{"compound": "strontium magnesium zinc sulfide SrMg9Zn4S14", "space_group": "Cc, monoclinic", "method": "ML-DD-RSH-CAM with spin-orbit coupling", "predicted energy band gap [eV]": 4.86}
{"compound": "Ac2TeSe", "space_group": "P63/mmc", "method": "ML-HSE06 hybrid DFT", "predicted energy band gap [eV]": 0.00}
{"compound": "LiAlSe2 (lithium aluminum selenide)", "space_group": "C2/c, monoclinic", "method": "ML-HSE06 hybrid DFT", "predicted energy band gap [eV]": 3.53}
{"compound": "layered perovskite strontium pyroniobate", "space_group": "Cmc21, orthorhombic", "method": "ML-G0W0 with spin-orbit coupling", "predicted energy band gap [eV]": 4.63}
{"compound": "Fe5OS4", "space_group": "I4/m, tetragonal", "method": "ML-HSE06 hybrid DFT", "predicted energy band gap [eV]": 1.54}
{"compound": "calcium iridium oxide Ca3Ir2O7", "space_group": "I4/mmm, tetragonal", "method": "ML-HSE06 hybrid DFT", "predicted energy band gap [eV]": 0.00}
{"compound": "La2Zr2O7", "space_group": "Amm2", "method": "ML-HSE06 hybrid DFT", "predicted energy band gap [eV]": 5.19}
{"compound": "C13H9N3O5", "space_group": "P2/m, monoclinic", "method": "ML-HSE06 hybrid DFT", "predicted energy band gap [eV]": 2.63}
{"compound": "Mg3V4(PO4)6", "space_group": "P-1", "method": "ML-HSE06 hybrid DFT", "predicted energy band gap [eV]": 3.07}
{"compound": "Y3ScVB16Mo3", "space_group": "P1, triclinic", "method": "ML-HSE06 hybrid DFT", "predicted energy band gap [eV]": 0.00}
{"compound": "sodium silver beryllium fluoride NaAgBe2F6", "space_group": "C2/c, monoclinic", "method": "ML-HSE06 hybrid DFT", "predicted energy band gap [eV]": 5.16}
{"compound": "Ba7Ac2Sc7B7S31", "space_group": "P-1, triclinic", "method": "ML-HSE06 hybrid DFT", "predicted energy band gap [eV]": 2.72}